Machine-learning estimates, not calculations

estimated r²SCAN+rVV10 gives hexagonal LaZn5 (11-21) on a rhombohedral RbErO2 (0001) substrate (remark: this method failed a lab check: work of separation) a W_sep of 0.35 J/m^2.
estimated r²SCAN+rVV10 predicts that tetragonal ZrSiS (001) on a fcc Pb (111) substrate has a W_sep of 0.59 J/m^2.
estimated r²SCAN+rVV10 gives cubic Cs2TeBr6 (100) on an orthorhombic GeF2 (100) substrate a W_sep of 0.25 J/m^2.
estimated r²SCAN+rVV10 gives Fd-3m LuRh2(111) on Pm-3m TiIr3(100) a W_sep of 5.01 J/m^2.
estimated r²SCAN+rVV10 predicts that P4/nmm ZrS(001) on P41212 SiO2(001) (remark: this method failed a lab check: work of separation) has a W_sep of 1.41 J/m^2.
estimated r²SCAN+rVV10 predicts that Pm-3m LiTl(100) on P42/mnm RuIn3(101) (remark: this method failed a lab check: work of separation) has a W_sep of 1.48 J/m^2.
estimated r²SCAN+rVV10 gives wurtzite CuI (10-10) on a rhombohedral BaNiF6 (11-20) substrate a W_sep of 0.59 J/m^2.
estimated r²SCAN+rVV10 predicts that hexagonal Ru (0001) on a rock-salt TbAs (100) substrate has a W_sep of 2.82 J/m^2.